Machine-learning estimates, not calculations

## MgO(100) covered by ZnF2(100)
estimated r2SCAN+rVV10 results
work of separation: 0.67 J m-2

## Mo3Ge(100) covered by TiSe(10-10)
estimated r2SCAN+rVV10 results
work of separation: 2.55 J m-2

## tetragonal ZrO2(100) covered by CaAgAs(10-10)
estimated r2SCAN+rVV10 results
work of separation: 1.26 J m-2

## I4/mmm WSi2(101) on P63/mmc NiSb(10-10)
estimated r2SCAN+rVV10 results
work of separation: 1.7 J m-2

## PdHg(101) covered by Mo3Si(110)
estimated r2SCAN+rVV10 results
work of separation: 3.06 J m-2

## Sr2Si(001) covered by AlP(100)
estimated r2SCAN+rVV10 results
work of separation: 1.62 J m-2

## RbN3(112) covered by MgO(100)
estimated r2SCAN+rVV10 results
work of separation: 0.48 J m-2

## B13C2(0001) covered by Zn(0001)
estimated r2SCAN+rVV10 results
work of separation: 2.31 J m-2

## R32 Ni3S2(10-11) on Fm-3m Cu(111)
estimated r2SCAN+rVV10 results
work of separation: 1.95 J m-2

## MnPd(101) covered by PrMg(100)
estimated r2SCAN+rVV10 results
work of separation: 2.83 J m-2

## I41/a CaWO4(112) on Fd-3m ZnAl2S4(100)
estimated r2SCAN+rVV10 results
work of separation: 0.95 J m-2

## WC(10-11) covered by Ag(111)
estimated r2SCAN+rVV10 results
work of separation: 2.7 J m-2